# Neural-network predictions

Ge-Te-Sb-Se glass (25 at.% Te, 19 at.% Sb and 12 at.% Se, balance Ge) / ML-r²SCAN+rVV10 (remark: a learned potential made the glass) / density 5.47 g/cc